## Li<sub>4</sub>Si<sub>2</sub>NiPt (F-43m)
ML-r²SCAN results
phonon-limited resistivity at 300 K: 11.8 μΩ cm

## HoPtAl (Pnma)
ML-r²SCAN results
phonon-limited resistivity at 300 K: 31.2 μΩ cm